We used a machine-learned model to estimate what the named method would give for every value below; these are not calculations or measurements. Some random noise has been added.

Evaluating the pairing energy for neutral pair from neutral constituents (energy cost of separating the pair) for a vacancy of Al next to S on O's site in rhombohedral LaAlO3 (R-3c) with surrogate HSE06 gives 1.7 eV.
For the Eb (neutral pair from neutral constituents, energy released on pairing) for a defect pair of an O vacancy defect and Ga-site Sr in monoclinic gallium oxide, the surrogate HSE06 value is 3.5 eV.
Estimated E_bind for neutral pair from neutral constituents (positive means attraction) for a substitutional In impurity next to the Hf interstitial in cubic diamond (C) (surrogate HSE06): 5.7 eV.
Evaluating the binding energy (positive if they attract) (between neutral defects) for Zn on Ga's site next to interstitial Sc in CuAu-I ordered InGaAs2 (P-4m2, an ordered alloy) with surrogate HSE06 gives 1.5 eV.
Using surrogate HSE06, we find that the pair binding energy (neutral defects, > 0 is attractive) for a pair made of a Se atom occupying a N lattice site and a C atom occupying a N lattice site in zinc-blende BN is about 4.8 eV.
Property: binding energy (neutral defects, energy released on pairing); system: the complex formed by N-site Sb and Ga-site Bi (Sb_N–Bi_Ga) in GaN (gallium nitride); surrogate HSE06 value: 0.17 eV.
In the case of the P–O complex (P_{S}–Oᵢ) in 2H-WS₂, the pair binding energy (positive if bound) for neutral pair from neutral constituents from surrogate HSE06 is 1.9 eV.
In the surrogate HSE06 description of the H–Ge complex (H(i)–Ge(N)) in sinoite (Si2N2O), the binding energy of the complex (positive = bound) for neutral pair from neutral constituents is about 4.3 eV.
Method: surrogate HSE06; property: Eb (neutral defects, energy released on pairing); structure: a Re-on-Al substitution neighboring a Cl-on-O substitution in theta-Al₂O₃; value: 0.9 eV.
According to surrogate HSE06, the E_bind for neutral pair from neutral constituents (> 0 is attractive) for Li on Zn's site next to interstitial Co in wurtzite ZnO (P63mc) equals about 3.67 eV.
